Formula, Method, Remark, Static dielectric constant
"melt-quenched amorphous SiO2–P2O5 (80.2 mol% SiO2, 19.8 mol% P2O5)", ML-r2SCAN meta-GGA, a learned potential made the glass, 4.17
melt-quenched amorphous ZrO2-TiO2-GeO2 (molar ratio 47:45:8), ML-r2SCAN meta-GGA, a learned potential made the glass, 24.0
melt-quenched amorphous Ta2O5-SrO (molar ratio 62.6:37.4), ML-r2SCAN meta-GGA, a learned potential made the glass, 16.9
melt-quenched amorphous C52Hf48 (2.608 g/cc), ML-r2SCAN meta-GGA, a learned potential made the glass, 16.3